LaTiFrTe (space group P3̄m1), neutral point defect Va_Te, at the Te-rich extreme by ML-r2SCAN => formation energy 4.06 eV
Ba₇Pb₄W₄S₁₉O₆ (space group R3̄) by ML-r2SCANh => electronic permittivity 5.22
AcPdTl (space group Pnma) by ML-r2SCAN => estimated band gap 0.00 eV
K₄SrSi₃O₉ (space group Ama2) by ML-r2SCAN => electronic permittivity by r2SCAN 2.51
KCu₄AsS₄ (space group P2₁) by ML-r2SCAN+rVV10 (remark: without LO-TO splitting) => highest zone-center phonon frequency 388 cm-1
Mg₂HfO₄ (space group Fd3̄m) by ML-r2SCAN, quasi-harmonic to first order => mean linear thermal expansion at 300 K by r2SCAN 6.3 10⁻⁶/K
MnFe2Ni4Pt2Rh3 (space group P3) by ML-r2SCAN => estimated band gap 0.00 eV
MgPd3O6 (space group Cmmm), neutral Mg vacancy, Mg-rich by ML-r2SCAN => formation energy 6.77 eV
a-SiScMgOxNy (Si:Sc:Mg = 77:16:7, O:N = 79:21) by ML-r2SCAN (remark: a learned potential made the glass) => estimated gap with tail states 3.40 eV
C₈H₁₂N₆NiO₆ (space group P2₁/c) by ML-r2SCAN+rVV10 => mean electron effective mass 9.9 m_e
Al(001)/K-terminated KMgF₃(001) by ML-r2SCAN+rVV10 with HSE06 band edges => electron barrier 4.42 eV
Ga₂SiO₅ (space group P6₃/mmc), point defect F_O by ML-HSE06 (remark: further charges may be stable) => transition level above valence band (0/-1) 4.68 eV
Rh host with Te solute at T = 400 K by ML-r2SCAN => free energy of segregation to grain boundaries -0.96 eV
Pt₇Cu/Si(110) by ML-r2SCAN with HSE06 band edges (remark: this method failed a lab check) => electron barrier 0.64 eV
Rb4CrSbS6 (space group P42/mnm), (001) surface by ML-r2SCAN => ionization energy 4.00 eV
VWMn₂Si₈(001) (space group Pmmm) by an ML model of the study of adsorption in HSE06 (starting from r2SCAN's structures) => adsorption energy of OH by HSE06 -0.67 eV